Rough figures, taken from calculations and perturbed at random.

For reference, the approximate r²SCAN vacancy formation energy (E_vf) for the Mg–vacancy pair moving on the Al sublattice in Al is about 0.5 eV.
For the Mg–vacancy pair moving on the Ir sublattice in Ir, the vacancy formation energy (E_vf) expected from approximate r²SCAN is 1.4 eV.
For the vacancy formation energy (E_vf) of Zn migration by the vacancy mechanism in Nb (Im-3m, bcc, on Nb's site, paired with a vacancy of Nb), approximate r²SCAN yields 2.9 eV.
If approximate r²SCAN is used for Mg migration by the vacancy mechanism in Pt (Fm-3m, fcc, on Pt's site, paired with a vacancy of Pt), the resulting vacancy formation energy (E_vf) is about 0.7 eV.
For the vacancy formation energy (E_vf) of the Cu–vacancy pair moving on the Rh sublattice in Rh, approximate r²SCAN yields about 1.50 eV.
The entry for Au migration by the vacancy mechanism in Pt (Fm-3m, fcc, on Pt's site, paired with a vacancy of Pt) records the approximate r²SCAN vacancy formation energy (E_vf) as 1.00 eV.
Approximate r²SCAN | the Au–vacancy pair moving on the Ni sublattice in Ni | vacancy formation energy (E_vf) | about 1.30 eV
For the vanadium–vacancy pair moving on the Ta sublattice in Ta (Im-3m, cubic, bcc), approximate r²SCAN gives the vacancy formation energy (E_vf) as about 3.25 eV.
Approximate r²SCAN vacancy formation energy (E_vf) for Mg migration by the vacancy mechanism in Ag (Fm-3m, fcc, on Ag's site, paired with a vacancy of Ag): about 0.80 eV.
The approximate r²SCAN vacancy formation energy (E_vf) for Ge migration by the vacancy mechanism in Ni (Fm-3m, fcc, on Ni's site, paired with a vacancy of Ni) is about 1.77 eV.
According to approximate r²SCAN, the vacancy formation energy (E_vf) for the Au–vacancy pair moving on the Mo sublattice in Mo equals 3.0 eV.
